Surrogate-model predictions

- HfSiO4 [I41/amd], vacancy-mediated S_O (V_O partner) in charge state +1, zircon-type: estimated HSE06 energy barrier for diffusion (excluding formation) 3.62 eV